Machine-learning estimates, not calculations

formula & method & remark & work of separation [J/m²] \\
\hline
Fm$\bar{3}$m strontium sulfide (100) covered by Pnnm osmium diphosphide (101) & estimated r²SCAN+rVV10 & - & 0.8 \\
Pm-3m LaMg(110) on F-43m BeS(110) & estimated r²SCAN+rVV10 & this method failed a lab check: work of separation & 1.01 \\
Pm-3m TmAu(110) on Fm-3m RbBr(100) & estimated r²SCAN+rVV10 & this method failed a lab check: work of separation & 0.49 \\
Fm$\bar{3}$m Co$_2$MnSn(111) covered by P6/mmm ThNi$_2$(0001) & estimated r²SCAN+rVV10 & - & 4.85 \\
R$\bar{3}$ CaPdF$_6$(01$\bar{1}$2) covered by P4$_2$/mnm iridium oxide (100) & estimated r²SCAN+rVV10 & this method failed a lab check: work of separation & 1.51 \\
Pm$\bar{3}$m MgAg(100) covered by Pm$\bar{3}$m TiIr$_3$(111) & estimated r²SCAN+rVV10 & - & 3.13 \\
P6$_3$/mmc Ti$_2$AlC(0001) covered by Pa$\bar{3}$ palladium diantimonide (111) & estimated r²SCAN+rVV10 & - & 3.42 \\
P63/mmc Zr2InN(0001) on P6/mmm LaGa2(10-11) & estimated r²SCAN+rVV10 & - & 2.83 \\
Fm$\bar{3}$m sodium bromide (110) covered by C2/m CuAl(001) & estimated r²SCAN+rVV10 & this method failed a lab check: work of separation & 0.7 \\
Pm-3m YPt3(100) on Pnma CsPbBr3(010) & estimated r²SCAN+rVV10 & this method failed a lab check: work of separation & 1.38 \\
F$\bar{4}$3m NbRuSb(100) covered by Pm$\bar{3}$m HfRu(100) & estimated r²SCAN+rVV10 & this method failed a lab check: work of separation & 3.51 \\
Fm$\bar{3}$m cobalt(111) covered by P4/mmm manganese aluminum (201) & estimated r²SCAN+rVV10 & - & 3.79 \\